copper zinc titanium oxide (CuZnTiO4) (space group Imma); ML-HSE06, on the structure from r²SCAN+U; ε∞ 4.76
intermetallic Ta6Cr5Fe (space group Immm), (100) surface; ML-r²SCAN; electron work function 4.67 eV
cobalt chromium selenide (Co3CrSe4) (space group P-43m), (100) surface; ML-r²SCAN; surface energy σ 0.42 J/m^2
Cl2 Mn4 O7 Te1 Ti1 (space group P21/m); ML-r²SCAN+U+rVV10; effective mass of holes 10.3 m_e
Bi3Cr/a-SiO2 interface; ML-r²SCAN (remark: a learned potential made the glass); unrelaxed work of separation 0.04 J/m^2
WB(110)/Os(0001) interface; ML-r²SCAN+rVV10 (remark: this method failed a lab check); ideal work of separation 4.79 J/m^2
C17H11N5O2 (space group P-3m1), H vacancy; ML-r²SCAN+rVV10 with HSE06 band edges (remark: further charges may be stable); (+/0) CTL above the VBM 0.86 eV
strontium magnesium beryllium oxide (Sr2Mg3Be3O8) (space group P-1); ML-r²SCAN; r2SCAN high-frequency relative permittivity 3.03
Sb1 Te1 Y2 (space group P4/mmm); ML-r²SCAN+rVV10; predicted band gap 0.00 eV
Hf2Pd/AlGaAs2(001) Schottky contact; ML-r²SCAN; interface energy E_int 0.37 J/m^2
PbWO4(001)/Co(0001) interface; ML-r²SCAN+rVV10 with HSE06 band edges; electron injection barrier 1.53 eV
Al1 N1 O1 Zn1 (space group Pmn21); ML-r²SCAN; modulus of rigidity 82 GPa
monolayer α-In2Se3 (octahedral In down) on NiTe2; ML-r²SCAN+rVV10 with HSE06 band edges (remark: this method failed a lab check); electron injection barrier -0.33 eV
intermetallic Mg3Hf2Lu18 (space group P4bm); ML-r²SCAN; orientation-averaged linear expansion coefficient α(300 K) 10.3 10⁻⁶/K
silicon lanthanum magnesium oxide glass (La/(Si+La+Mg) = 0.12, Mg/(Si+La+Mg) = 0.11); ML-r²SCAN (remark: a learned potential made the glass); predicted gap with tail states 4.41 eV
monolayer InSe supported on Fe(100); ML-r²SCAN+rVV10 with HSE06 band edges (remark: this method failed a lab check); electron injection barrier 0.86 eV
Pnma CsPbBr3(010) on Fm-3m PbS(110); ML-r²SCAN+rVV10 (remark: this method failed a lab check); ideal work of separation 0.52 J/m^2
CdSnO3 (space group Pnma); ML-r²SCAN; ε∞ 4.66
β-gallia-type Ga2O3(010)/Ta(110) interface; ML-r²SCAN+rVV10 with HSE06 band edges; electron injection barrier 0.47 eV
Ce2 N2 Se1 (space group P-3m1), (01-11) surface; ML-r²SCAN+rVV10; VBM depth below vacuum 5.00 eV
niobium ruthenium germanide (Nb3Ru4Ge) (space group R-3m); ML-r²SCAN; plasma frequency 2.98 eV
scandium cesium nitride (ScCs9N9) (space group P-1), (-121) surface; ML-PBEsol; surface energy σ 0.13 J/m^2
tantalum telluride (Ta2Te) (space group C2/m); ML-r²SCAN; plasma frequency 2.18 eV
TlBr2 (space group Pnna), (100) surface; ML-r²SCAN+rVV10; surface energy σ 0.18 J/m^2
Au4 Ce1 O2 S2 Tl1 (space group R-3m); ML-r²SCAN+rVV10 (remark: without LO-TO splitting); highest Γ-point phonon frequency 559 cm⁻¹
Cu2 Hf1 O1 Se1 Te1 (space group C2/m); ML-r²SCAN; electron effective mass m* 0.90 m_e
intermetallic FePt (space group P4/nmm), (101) surface; ML-r²SCAN; electron work function 4.63 eV
As1 B1 (space group P63mc), (11-20) surface, from the bulk band edges; ML-r²SCAN; VBM depth below vacuum 4.74 eV
P42/mnm MgH2(110) on P42/nmc ZrO2(100); ML-r²SCAN+rVV10 with HSE06 band edges; VBO (MgH2 − ZrO2) 1.29 eV
Ac1 Bi1 K4 Lu2 S8 (space group Pm); ML-r²SCAN+rVV10; electron effective mass m* 0.71 m_e
calcium yttrium zirconium oxide (CaY2ZrO6) (space group R3), (2-1-13) surface; ML-r²SCAN; surface energy σ 1.37 J/m^2
cubic Cu3TaSe4(110)/rhombohedral Y6WO12(01-12) interface, fit 2; ML-r²SCAN+rVV10 with HSE06 band edges; VBO (Cu3TaSe4 − Y6WO12) 2.12 eV